Output of a DFT surrogate for known or invented materials:

- Lu5Fe2Sb [I4/mcm, No. 140]: ML-r2SCAN orientation-averaged linear expansion coefficient α(300 K) 13 ×10⁻⁶ K⁻¹
- ZnScAlO4 [R3m, No. 160]: ML-r2SCAN, quasi-harmonic to first order r2SCAN-calculated average linear thermal expansivity at T = 300 K 5 ×10⁻⁶ K⁻¹
- Zr2Co18B5P8 [P42/mcm]: ML-r2SCAN, quasi-harmonic to first order r2SCAN-calculated average linear thermal expansivity at T = 300 K 9 ×10⁻⁶ K⁻¹
- Gd2GaSi3Ag2 [Pmma, No. 51]: ML-r2SCAN orientation-averaged linear expansion coefficient α(300 K) 13 ×10⁻⁶ K⁻¹
- Mn16Se7 [I-43m]: ML-r2SCAN orientation-averaged linear expansion coefficient α(300 K) 19 ×10⁻⁶ K⁻¹
- NbVSe8 [P422, No. 89]: ML-r2SCAN+rVV10 orientation-averaged linear expansion coefficient α(300 K) 14 ×10⁻⁶ K⁻¹
- Mg31CdS32 [Pm-3m]: ML-r2SCAN orientation-averaged linear expansion coefficient α(300 K) 15 ×10⁻⁶ K⁻¹
- Rh2SnGe [P21, No. 4]: ML-r2SCAN, quasi-harmonic to first order r2SCAN-calculated average linear thermal expansivity at T = 300 K 11 ×10⁻⁶ K⁻¹
- palmierite-type strontium orthovanadate: ML-r2SCAN+rVV10, quasi-harmonic to first order r2SCAN-calculated average linear thermal expansivity at T = 300 K 14 ×10⁻⁶ K⁻¹
- Cu2ZnSiTe4 [I-42m]: ML-r2SCAN+rVV10, quasi-harmonic to first order r2SCAN-calculated average linear thermal expansivity at T = 300 K 9 ×10⁻⁶ K⁻¹
- YSc3C6N12 [P63/mcm, No. 193]: ML-r2SCAN orientation-averaged linear expansion coefficient α(300 K) 4 ×10⁻⁶ K⁻¹
- IrPdAs [P-62m, No. 189]: ML-r2SCAN orientation-averaged linear expansion coefficient α(300 K) 11 ×10⁻⁶ K⁻¹
- ScCuO2 [P63/mmc, No. 194]: ML-r2SCAN orientation-averaged linear expansion coefficient α(300 K) 4 ×10⁻⁶ K⁻¹
- Ti2Mo3P7 [P2/m, No. 10]: ML-r2SCAN orientation-averaged linear expansion coefficient α(300 K) 7 ×10⁻⁶ K⁻¹
- AlZrC2 [P4/mmm, No. 123]: ML-r2SCAN orientation-averaged linear expansion coefficient α(300 K) 8 ×10⁻⁶ K⁻¹
- ScSnPO6 [Cmmm, No. 65]: ML-r2SCAN, quasi-harmonic to first order r2SCAN-calculated average linear thermal expansivity at T = 300 K 5 ×10⁻⁶ K⁻¹